Estimated by a model fitted to DFT

beta-trisilicon tetranitride, hydrogen at an interstitial site complexed with vanadium at an interstitial site
functional: ML-predicted HSE
remark: shallow levels aren't counted
transition level below conduction band (+1/0): 2.82 eV

tetragonal hafnium(IV) silicate (space group No. 141), potassium–manganese complex (Kᵢ–Mnᵢ)
functional: ML-estimated HSE
remark: shallow levels aren't counted
transition level below conduction band (+1/0): 2.11 eV

zinc blende ZnS, iron–sodium complex (Fe_Zn–Na_Zn)
functional: estimated HSE
remark: shallow levels aren't counted
transition level below conduction band (+1/0): 3.33 eV

gallium mononitride, arsenic–hydrogen complex (As_Ga–Hᵢ)
functional: estimated HSE
remark: shallow levels aren't counted
transition level below conduction band (+3/+1): 1.86 eV

orthorhombic hafnium(IV) oxide (space group No. 29), arsenic–fluorine complex (As_O–F_O)
functional: ML-estimated HSE
remark: shallow levels aren't counted
transition level below conduction band (+8/+6): 5.43 eV

monoclinic ZrO2 (space group P21/c), As on Zr's site next to Si on Zr's site
functional: ML-predicted HSE
remark: shallow levels aren't counted
transition level below conduction band (+1/-1): 1.99 eV

bixbyite diindium trioxide, hafnium–copper complex (Hf_In–Cuᵢ)
functional: surrogate HSE
remark: shallow levels aren't counted
transition level below conduction band (+3/+2): 1.58 eV

wurtzite BeO (space group P63mc), Sr on Be's site next to interstitial Li
functional: ML-estimated HSE
remark: shallow levels aren't counted
transition level below conduction band (+2/+1): 9.23 eV